CsLaMnS3 (space group Cmcm), (100) surface, from the bulk band edges by ML-r²SCAN+rVV10 -> electron affinity (EA) 2.1 eV
double perovskite GdSr2SbO6(10-1), from the bulk band edges by ML-DFT-HSE06 -> electron affinity (EA) 1.3 eV
tetragonal ordered Hg0.25Zn0.75Te(102) (space group I-42m, no. 121), from the bulk band edges by ML-r²SCAN+rVV10 -> electron affinity (EA) 4.1 eV
rhombohedral Sb2S3(01-111) (space group R-3m, no. 166), from the bulk band edges by ML-DFT-HSE06 -> electron affinity (EA) 4.4 eV
triclinic AlKH4As4O14(010) (space group P-1, no. 2), from the bulk band edges by ML-r²SCAN+rVV10 -> electron affinity (EA) 2.7 eV
HgBe4Te5 (space group I-4m2), (100) surface, from the bulk band edges by ML-r²SCAN+rVV10 -> electron affinity (EA) 3.4 eV
monoclinic AuCsPSeS2(11-2) (space group C2/m, no. 12), from the bulk band edges by ML-DFT-HSE06 -> electron affinity (EA) 3.2 eV
Bi3AsSe3 (space group P21/m), (001) surface, from the bulk band edges by ML-DFT-HSE06 -> electron affinity (EA) 4.6 eV
tetragonal Ga4InCuSe8(103) (space group P-42m, no. 111), from the bulk band edges by ML-DFT-HSE06 -> electron affinity (EA) 4.5 eV
tetragonal ordered Hf0.75Ti0.25O2(100) (space group P-421c, no. 114), from the bulk band edges by ML-DFT-r2SCAN -> electron affinity (EA) 3.0 eV
monoclinic SrAl2O7B2(100) (space group P21, no. 4), from the bulk band edges by ML-DFT-r2SCAN -> electron affinity (EA) 0.9 eV
triclinic SrGeF6(111) (space group P-1, no. 2), from the bulk band edges by ML-DFT-r2SCAN -> electron affinity (EA) 2.9 eV
triclinic C11H17N5O(011) (space group P-1, no. 2), from the bulk band edges by ML-DFT-r2SCAN -> electron affinity (EA) 2.0 eV
trigonal RbAsSeO6(0001) (space group P312, no. 149), from the bulk band edges by ML-DFT-HSE06 -> electron affinity (EA) 0.6 eV
Mg2AuInSe4 (space group I-42m), (001) surface, from the bulk band edges by ML-r²SCAN+rVV10 -> electron affinity (EA) 5.2 eV
monoclinic YGaO3(001) (space group C2/m, no. 12), from the bulk band edges by ML-DFT-r2SCAN -> electron affinity (EA) 2.4 eV
triclinic Sn5O10As2(110) (space group P-1, no. 2), from the bulk band edges by ML-DFT-r2SCAN -> electron affinity (EA) 2.8 eV
orthorhombic Mg2SiO4(010) (space group Pnma, no. 62), from the bulk band edges by ML-r²SCAN+rVV10 -> electron affinity (EA) 1.4 eV
monoclinic MoLuO4(11-1) (space group C2/c, no. 15), from the bulk band edges by ML-r²SCAN+U -> electron affinity (EA) 4.5 eV
monoclinic Ca6Se5S(001) (space group C2/m, no. 12), from the bulk band edges by ML-r²SCAN+rVV10 -> electron affinity (EA) 2.5 eV
orthorhombic ZnP2(010) (space group Pna21, no. 33), from the bulk band edges by ML-DFT-HSE06 -> electron affinity (EA) 3.4 eV
tetragonal Cs2U2O16Te3(100) (space group P-421m, no. 113), from the bulk band edges by ML-DFT-r2SCAN -> electron affinity (EA) 4.8 eV
monoclinic C4H4O4Br2(11-1) (space group C2/c, no. 15), from the bulk band edges by ML-DFT-HSE06 -> electron affinity (EA) 2.5 eV
orthorhombic SrLi2S2(102) (space group Pnma, no. 62), from the bulk band edges by ML-r²SCAN+rVV10 -> electron affinity (EA) 1.7 eV